Estimated by a model fitted to DFT

ML-HSE gives Si on La's site next to interstitial Cr in rhombohedral LaAlO3 in R-3c (remark: shallow levels aren't counted) a trap level E_t − E_v (+2/+1) of 3.52 eV. ML-predicted HSE predicts that F_O-Fe_i in m-zirconium dioxide (remark: shallow levels aren't counted) has a trap level E_t − E_v (+2/+1) of 3.41 eV. ML-predicted HSE predicts that Ga_Mo-Ga_S in 2H-molybdenum disulphide in P63/mmc (remark: shallow levels aren't counted) has a trap level E_t − E_v (0/-1) of 0.39 eV. ML-HSE predicts that As_Hf-W_Hf in monoclinic hafnia in P21/c (remark: shallow levels aren't counted) has a trap level E_t − E_v (+3/+2) of 2.77 eV. estimated HSE gives Al_In-C_In in cubic indium(III) oxide (remark: shallow levels aren't counted) a trap level E_t − E_v (+3/+2) of 0.21 eV. surrogate HSE gives C_O-Sb_Si in low quartz (silicon dioxide) (remark: shallow levels aren't counted) a trap level E_t − E_v (-1/-3) of 7.11 eV. ML-estimated HSE predicts that As_N-Mn_i in wurtzite gallium(III) nitride in P63mc (remark: shallow levels aren't counted) has a trap level E_t − E_v (+1/0) of 2.44 eV. estimated HSE predicts that Br_O-Fe_La in A-type lanthana (remark: shallow levels aren't counted) has a trap level E_t − E_v (+4/+3) of 0.4 eV. ML-predicted HSE predicts that C_Al-C_N in wurtzite aluminum nitride in P63mc (remark: shallow levels aren't counted) has a trap level E_t − E_v (0/-2) of 4.6 eV. ML-predicted HSE predicts that K_Al-Va_O in α-aluminum oxide (remark: shallow levels aren't counted) has a trap level E_t − E_v (-1/-2) of 5.72 eV. estimated HSE gives Sb_Sc-Zr_Sc in cubic scandia in Ia-3 (remark: shallow levels aren't counted) a trap level E_t − E_v (+3/+1) of 3.17 eV. ML-predicted HSE predicts that Cd_W-Va_Se in 2H-tungsten diselenide (remark: shallow levels aren't counted) has a trap level E_t − E_v (0/-1) of 0.6 eV.